| Crystal | Functional | Remark | Separation work [J/m²] |
|---|---|---|---|
| rhenium(0001) in contact with Al-terminated Ti₂AlC(0001) | ML-r²SCAN+rVV10 | this method failed a lab check | 4.24 |
| copper(001) in contact with calcium titanate (001) | ML-r²SCAN+rVV10 | this method failed a lab check | 1.05 |
| antimony(0001) in contact with PtCoO₂(112̄0) | ML-r²SCAN+rVV10 | this method failed a lab check | 1.12 |
| TiAl(101) on SrO(001) (rock salt structure) | ML-r²SCAN+rVV10 | this method failed a lab check | 1.08 |
| sodium(110) in contact with α-cristobalite-structured silica(111) | ML-r²SCAN+rVV10 | this method failed a lab check | 0.92 |
| Os(0001) on OsB2(110) (ruthenium diboride structure) | ML-r²SCAN+rVV10 | this method failed a lab check | 4.71 |
| barium(110) in contact with Ta-terminated tungsten carbide-structured tantalum nitride (0001) | ML-r²SCAN+rVV10 | this method failed a lab check | 2.11 |
| iridium(001) in contact with titanium carbide (110) | ML-r²SCAN+rVV10 | this method failed a lab check | 5.66 |
| yttrium(0001) in contact with lanthanum aluminate (101̄0) | ML-r²SCAN+rVV10 | this method failed a lab check | 1.82 |
| iron(110) in contact with TiAl-terminated Ti₃AlC(111) | ML-r²SCAN+rVV10 | this method failed a lab check | 4.91 |
| silver(001) in contact with tellurium dioxide (100) | ML-r²SCAN+rVV10 | this method failed a lab check | 0.45 |
| silver(001) in contact with rutile-structured silica(100) | ML-r²SCAN+rVV10 | this method failed a lab check | 0.38 |
| Pb(001) on IrSi(011) (MnP structure) | ML-r²SCAN+rVV10 | this method failed a lab check | 1.49 |
| zinc(0001) in contact with Al-terminated vanadium aluminum carbide (0001) | ML-r²SCAN+rVV10 | this method failed a lab check | 1.70 |
| bismuth(0001) in contact with dimolybdenum carbide (101) | ML-r²SCAN+rVV10 | this method failed a lab check | 1.73 |
| ruthenium aluminide (110) in contact with α-cristobalite-structured silica(111) | ML-r²SCAN+rVV10 | this method failed a lab check | 0.85 |
| gold(111) in contact with titanium monosilicide (110) | ML-r²SCAN+rVV10 | this method failed a lab check | 2.42 |
| tungsten(110) in contact with bismuth oxychloride (001) | ML-r²SCAN+rVV10 | this method failed a lab check | 0.66 |
| hafnium(0001) in contact with B-terminated vanadium diboride (0001) | ML-r²SCAN+rVV10 | this method failed a lab check | 5.99 |
| scandium trialuminide (111) in contact with baddeleyite-structured hafnium oxide (001) | ML-r²SCAN+rVV10 | this method failed a lab check | 1.46 |
| bismuth(0001) in contact with Mo-terminated strontium molybdate(IV) (001) | ML-r²SCAN+rVV10 | this method failed a lab check | 0.85 |
| CuZn(110) in contact with ditungsten carbide (101) | ML-r²SCAN+rVV10 | this method failed a lab check | 3.18 |
| Sn(100) on SrO(110) (rock salt structure) | ML-r²SCAN+rVV10 | this method failed a lab check | 1.20 |
| Pb(001) on CaWO4(001) (scheelite structure) | ML-r²SCAN+rVV10 | this method failed a lab check | 0.28 |
| Pt₃Sn(111) in contact with nickel monosilicide (011) | ML-r²SCAN+rVV10 | this method failed a lab check | 3.17 |
| Cu(001) on CaO(001) (rock salt structure) | ML-r²SCAN+rVV10 | this method failed a lab check | 0.88 |
| CuAu(101) in contact with ruthenium dioxide (101) | ML-r²SCAN+rVV10 | this method failed a lab check | 1.55 |
| vanadium(110) in contact with N-terminated ditantalum nitride (0001) | ML-r²SCAN+rVV10 | this method failed a lab check | 5.45 |
| Sn(100) on O-ended PdCoO2(0001) (delafossite structure) | ML-r²SCAN+rVV10 | this method failed a lab check | 2.32 |
| W(110) on PdSi(111) (MnP structure) | ML-r²SCAN+rVV10 | this method failed a lab check | 4.11 |
| tin(100) in contact with tungsten trioxide (1̄01) | ML-r²SCAN+rVV10 | this method failed a lab check | 0.49 |
| rhodium(111) in contact with Zr-terminated calcium zirconate (010) | ML-r²SCAN+rVV10 | this method failed a lab check | 1.70 |